Properties predicted by machine learning for possibly hypothetical materials (not simulated directly)

1. cubic Fe4SiSn6Ge (space group Fd-3m): ML-DFT (r2SCAN) E_coh 3.70 eV atom⁻¹
2. monoclinic Rb3InS3 (space group C2/m): ML-DFT (r2SCAN) predicted change in the smallest direct energy gap per unit volumetric strain -2.15 eV
3. monoclinic ZrScAlNiS6 (space group P21/c): ML-DFT (r2SCAN) mean sound speed 3.51 km/s
4. orthorhombic Mg2TaPd3 (space group Cmmm): ML-DFT (r2SCAN) interband part of Im ε(ω) at a photon energy of 1 eV 37.2
5. FrK7Zn2P4 (space group Pc): ML-r2SCAN+rVV10 Debye characteristic temperature from the first moment of the phonon spectrum 252 K
6. triclinic Ga2AsPS4 (space group P1): ML-r2SCAN+rVV10 vibrational free energy at 600 K -117 meV atom⁻¹
7. K4Ca4LaY3S12 (space group Pnma): ML-DD-r2SCANH with spin-orbit coupling E_g^dir − E_g (DD-r2SCANH) 0.003 eV
8. tetragonal Mg2Sr2P2O (space group I4/mmm): ML-r2SCAN+rVV10 vibrational free energy at 100 K 39.6 meV atom⁻¹
9. monoclinic Mg3MnS4 (space group P2/c): ML-r2SCAN shifted to the HSE06 gap direct absorption onset at α = 1 μm⁻¹ 3.95 eV
10. orthorhombic Hf2Zr6Sc7C12N3 (space group P222): ML-DFT (r2SCAN) reflectance at a wavelength of 450 nm 37.3 %
11. orthorhombic BaAl2Te2S2 (space group Cccm): ML-r2SCAN+rVV10 and r2SCAN electron polaron coupling constant α 1.51
12. orthorhombic Mn2P2F17 (space group Cmce): ML-r2SCAN+U elastic tensor component C66 10.1 GPa